Ba4Li2PbO11 (I-42d) by ML-r2SCAN meta-GGA => G-modulus 33.0 GPa
Zr9Fe7C14N2 (P63/mmc) by ML-r2SCAN meta-GGA => predicted band gap 0.00 eV
SnZnS2 (Cm), neutral Zn vacancy, Zn-rich by ML-r2SCAN+rVV10 => formation energy 2.59 eV
CaSnB2S6 (R-3), neutral S vacancy, S-rich by ML-r2SCAN meta-GGA => formation energy 1.97 eV
amorphous Sn87Ga8In5 oxide by ML-r2SCAN+rVV10 (remark: a learned potential made the glass) => Young's modulus E 129 GPa
a-(In2O3)0.437(Al2O3)0.244(GeO2)0.319 by ML-r2SCAN meta-GGA (remark: a learned potential made the glass) => zero-frequency dielectric constant 12.4
SrSnTe2 (P2_1/c), for T = 300 K by ML-r2SCAN+rVV10 => lattice contribution to thermal conductivity in the isotopically pure limit 1.16 W m⁻¹ K⁻¹
interface between YGa6 and InGaP2 (110) by ML-r2SCAN with HSE06 band edges (remark: this method failed a lab check) => Schottky barrier Φn 0.71 eV
Y4Pt3Cu (R-3m) by ML-r2SCAN meta-GGA => K0 109 GPa
RhTl2 (Pnma) by ML-r2SCAN meta-GGA => free-carrier plasma frequency 3.74 eV
Sr2Co2SbAsOF2 (I4mm) by ML-r2SCAN meta-GGA => predicted band gap 0.00 eV
InTi5O4 (R3m) by ML-r2SCAN+rVV10 => G-modulus 101 GPa